Machine-learning estimates, not calculations

| Formula | Functional | Remark | Work of separation [J/m²] |
|---|---|---|---|
| Pnma Nb2C(011) on I-42d CuAlS2(101) | ML-estimated r2SCAN+rVV10 | this method failed a lab check: work of separation | 1.85 |
| Pnma LaLuO₃(001)/Fm3̄m BaF₂(110) | ML-estimated r2SCAN+rVV10 | - | 0.96 |
| P6/mmm YCu₅(0001)/Fm3̄m ThN(100) | ML-estimated r2SCAN+rVV10 | - | 2.15 |
| Fm3̄m NiSi₂(110)/F4̄3m GaSb(110) | ML-estimated r2SCAN+rVV10 | this method failed a lab check: work of separation | 0.98 |
| Pbca HfO₂(010)/I4̄2m Zr₃GeO₈(001) | ML-estimated r2SCAN+rVV10 | - | 3.38 |
| P6/mmm ThIr₅(0001)/P3̄m1 Ta₂C(0001) | ML-estimated r2SCAN+rVV10 | - | 6.69 |
| Cmcm ScSi(010) on Fd-3m ScNi2(110) | ML-estimated r2SCAN+rVV10 | - | 3.35 |
| P6̄m2 NbN(101̄0)/Pm3̄m HoMg(110) | ML-estimated r2SCAN+rVV10 | - | 3.15 |
| Cmcm ScGe(111) on I41/a BaWO4(101) | ML-estimated r2SCAN+rVV10 | this method failed a lab check: work of separation | 0.72 |
| Fm3̄m Cu(111)/P3̄m1 Pr₂O₃(0001) | ML-estimated r2SCAN+rVV10 | this method failed a lab check: work of separation | 1.15 |
| P6₃/mmc ZrNi₃(0001)/P3̄1m Ta₂N(0001) | ML-estimated r2SCAN+rVV10 | - | 4.97 |
| Pm-3m TbHg(100) on P-3m1 Er2O2Se(01-11) | ML-estimated r2SCAN+rVV10 | this method failed a lab check: work of separation | 1.89 |
| Fm3̄m NbN(100)/P2₁/c NdSe₂(100) | ML-estimated r2SCAN+rVV10 | this method failed a lab check: work of separation | 1.21 |
| P6₃/mmc Ho(101̄0)/Pnma Ni₂Si(100) | ML-estimated r2SCAN+rVV10 | - | 3.86 |
| Pm-3m SrTl(111) on P4/nmm SrHCl(001) | ML-estimated r2SCAN+rVV10 | this method failed a lab check: work of separation | 0.29 |
| P-3m1 PdTe2(0001) on P63/mmc Be(0001) | ML-estimated r2SCAN+rVV10 | - | 0.86 |
| P6₃/mmc Lu(101̄1)/P4₂/mmc PtS(100) | ML-estimated r2SCAN+rVV10 | this method failed a lab check: work of separation | 4.43 |
| Pbcn FeAl₃Si₂(110)/Fm3̄m Al(111) | ML-estimated r2SCAN+rVV10 | - | 2.08 |
| Fd3̄m LiZn(110)/R3̄m HgIn(011̄2) | ML-estimated r2SCAN+rVV10 | - | 1.56 |
| Pm3̄m ScRh₃(111)/Fm3̄m Al(110) | ML-estimated r2SCAN+rVV10 | - | 3.77 |
| Fm3̄m Au(111)/I4/mmm KAgO(101) | ML-estimated r2SCAN+rVV10 | this method failed a lab check: work of separation | 0.68 |
| P4̄m2 CdZnTe₂(100) [zincblende (110)]/Pnma GeSe(100) | ML-estimated r2SCAN+rVV10 | - | 0.28 |
| Cd(0001)/Ti-terminated Ti₅Si₃(0001) (Mn5Si3 structure) interface | ML-estimated r2SCAN+rVV10 | this method has passed no lab check, and failed one on pairs that react | 2.41 |
| Pmmn CuTe(001)/F4̄3m GaP(110) | ML-estimated r2SCAN+rVV10 | this method failed a lab check: work of separation | 0.27 |